Values estimated by a neural network for possibly hypothetical materials:

* β-Al₀.₇₅In₀.₅Ga₀.₇₅O₃–β-Ga₂O₃ heterointerface grown on β-AlGaO₃(010): an ML model of a dielectric-dependent hybrid with spin–orbit coupling (remark: this method failed a lab check) VBO (first layer relative to the second layer) 0.13 eV
* SrSnO₃–LaGaO₃ heterointerface grown on LSAT(001): an ML model of a dielectric-dependent hybrid with spin–orbit coupling (remark: this method failed a lab check) VBO (first layer relative to the second layer) -0.58 eV
* YScO₃–PbSnO₃ heterointerface grown on YInO₃(001): an ML model of a dielectric-dependent hybrid with spin–orbit coupling (remark: this method failed a lab check) VBO (first layer relative to the second layer) -0.52 eV
* K0.5Na0.5NbO3/AgTa0.25Nb0.75O3 on SrTiO3(001): an ML model of a dielectric-dependent hybrid with spin–orbit coupling (remark: this method failed a lab check) VBO (first layer relative to the second layer) -0.81 eV
* β-Al0.25Ga1.75O3/β-Ga2O3 on β-In2O3(−201): an ML model of a dielectric-dependent hybrid with spin–orbit coupling (remark: this method failed a lab check) VBO (first layer relative to the second layer) 0.02 eV
* β-Ga2O3/β-Al1.5Ga0.5O3 on β-Al0.25Ga1.75O3(−201): an ML model of a dielectric-dependent hybrid with spin–orbit coupling (remark: this method failed a lab check) VBO (first layer relative to the second layer) 0.37 eV
* β-(AlₓGa₁₋ₓ)₂O₃ (x = 0.375)–β-(AlₓGa₁₋ₓ)₂O₃ (x = 0.625) heterointerface grown on β-Al₀.₂₅Ga₁.₇₅O₃(010): an ML model of a dielectric-dependent hybrid with spin–orbit coupling (remark: this method failed a lab check) VBO (first layer relative to the second layer) 0.09 eV
* SrₓPb₁₋ₓZrO₃ (x = 0.5)–SrZrO₃ heterointerface grown on Ca₀.₅Pb₀.₅HfO₃(001): an ML model of a dielectric-dependent hybrid with spin–orbit coupling (remark: this method failed a lab check) VBO (first layer relative to the second layer) 1.38 eV
* BaHfₓTi₁₋ₓO₃ (x = 0.75)–Ba₀.₅Sr₀.₅Sn₀.₂₅Ti₀.₇₅O₃ heterointerface grown on LaScO₃(001): an ML model of a dielectric-dependent hybrid with spin–orbit coupling (remark: this method failed a lab check) VBO (first layer relative to the second layer) -0.33 eV
* BaZrO₃–BaₓPb₁₋ₓHfO₃ (x = 0.5) heterointerface grown on Sr₀.₅Pb₀.₅Zr₀.₇₅Sn₀.₂₅O₃(001): an ML model of a dielectric-dependent hybrid with spin–orbit coupling (remark: this method failed a lab check) VBO (first layer relative to the second layer) -0.80 eV
* β-AlₓIn₁₋ₓGaO₃ (x = 0.75)–β-(AlₓGa₁₋ₓ)₂O₃ (x = 0.625) heterointerface grown on β-Al₀.₅Ga₁.₅O₃(2̄01): an ML model of a dielectric-dependent hybrid with spin–orbit coupling (remark: this method failed a lab check) VBO (first layer relative to the second layer) 0.39 eV
* Na0.5Ag0.5SbO3/NaSbO3 on Sr0.5Pb0.5TiO3(001): an ML model of a dielectric-dependent hybrid with spin–orbit coupling (remark: this method failed a lab check) VBO (first layer relative to the second layer) 1.32 eV
* LaₓY₁₋ₓInO₃ (x = 0.5)–Ca₀.₅Pb₀.₅Sn₀.₅Ti₀.₅O₃ heterointerface grown on Ba₀.₅Sr₀.₅TiO₃(001): an ML model of a dielectric-dependent hybrid with spin–orbit coupling (remark: this method failed a lab check) VBO (first layer relative to the second layer) -0.86 eV
* YScO₃–YInₓLu₁₋ₓO₃ (x = 0.5) heterointerface grown on Ba₀.₅Sr₀.₅Hf₀.₇₅Sn₀.₂₅O₃(001): an ML model of a dielectric-dependent hybrid with spin–orbit coupling (remark: this method failed a lab check) VBO (first layer relative to the second layer) -0.07 eV
* CaSnO₃–BiScO₃ heterointerface grown on SrZr₀.₂₅Ti₀.₇₅O₃(001): an ML model of a dielectric-dependent hybrid with spin–orbit coupling (remark: this method failed a lab check) VBO (first layer relative to the second layer) -1.69 eV
* KTaO₃–NaTaO₃ heterointerface grown on LaScO₃(001): an ML model of a dielectric-dependent hybrid with spin–orbit coupling (remark: this method failed a lab check) VBO (first layer relative to the second layer) 0.01 eV
* β-Al₁.₂₅In₀.₅Ga₀.₂₅O₃–β-(InₓGa₁₋ₓ)₂O₃ (x = 0.25) heterointerface grown on β-Al₀.₅Ga₁.₅O₃(010): an ML model of a dielectric-dependent hybrid with spin–orbit coupling (remark: this method failed a lab check) VBO (first layer relative to the second layer) -0.18 eV
* SrₓPb₁₋ₓTiO₃ (x = 0.5)–PbHfₓTi₁₋ₓO₃ (x = 0.5) heterointerface grown on LSAT(001): an ML model of a dielectric-dependent hybrid with spin–orbit coupling (remark: this method failed a lab check) VBO (first layer relative to the second layer) 0.14 eV
* AgNbO₃–Sr₀.₅Pb₀.₅Hf₀.₅Ge₀.₅O₃ heterointerface grown on PbSn₀.₅Ti₀.₅O₃(001): an ML model of a dielectric-dependent hybrid with spin–orbit coupling (remark: this method failed a lab check) VBO (first layer relative to the second layer) 0.00 eV
* β-Al0.25In0.5Ga1.25O3/β-Al0.25Ga1.75O3 on β-Al0.75In0.25GaO3(010): an ML model of a dielectric-dependent hybrid with spin–orbit coupling (remark: this method failed a lab check) VBO (first layer relative to the second layer) 0.12 eV
* BaₓSr₁₋ₓHfO₃ (x = 0.5)–LaAlₓLu₁₋ₓO₃ (x = 0.5) heterointerface grown on GdScO₃(001): an ML model of a dielectric-dependent hybrid with spin–orbit coupling (remark: this method failed a lab check) VBO (first layer relative to the second layer) -0.65 eV
* KTaₓNb₁₋ₓO₃ (x = 0.5)–BaₓCa₁₋ₓTiO₃ (x = 0.5) heterointerface grown on BaTiO₃(001): an ML model of a dielectric-dependent hybrid with spin–orbit coupling (remark: this method failed a lab check) VBO (first layer relative to the second layer) -0.22 eV
* PbTiO3/KNbO3 on Na0.5Ag0.5NbO3(001): an ML model of a dielectric-dependent hybrid with spin–orbit coupling (remark: this method failed a lab check) VBO (first layer relative to the second layer) 1.14 eV
* β-(InₓGa₁₋ₓ)₂O₃ (x = 0.25)–β-(AlₓGa₁₋ₓ)₂O₃ (x = 0.375) heterointerface grown on β-Al₀.₂₅In₀.₂₅Ga₁.₅O₃(010): an ML model of a dielectric-dependent hybrid with spin–orbit coupling (remark: this method failed a lab check) VBO (first layer relative to the second layer) -0.01 eV